## FeGaO3 (space group P63/mmc, no. 194)
ML-r2SCAN+U and HSE06 results
high-frequency dielectric constant ε∞: 4.51

## NaLi7TeP2 (space group P21, no. 4), substitutional vanadium impurity at the lithium site
ML-r2SCAN with HSE06 band edges results
remark: further charges may be stable
(+1/0) level relative to the valence band maximum: 1.70 eV

## Ba8NiPt2 (space group C2/m)
ML-r2SCAN results
estimated band gap: 0.00 eV

## Ca2Mg2As3 (space group C2/m, no. 12), (10-1) facet, from the bulk band edges
ML-r2SCAN results
ionization potential: 3.59 eV

## V3Rh on ZnO(000-1)
ML-r2SCAN results
interfacial energy: -0.89 J/m^2

## amorphous Si89Cu11 oxynitride with 73% N
ML-r2SCAN with HSE06's shift results
remark: a learned potential made the glass; this method failed a lab check
estimated Tauc bandgap Eg: 4.17 eV

## C7H4N4O (space group P21/c, no. 14)
ML-r2SCAN+rVV10 results
valence-band hole effective mass: 5.2 m₀

## amorphous As17Se83
ML-r2SCAN+D3 results
remark: a learned potential made the glass
ΔE_form: 0.05 eV per atom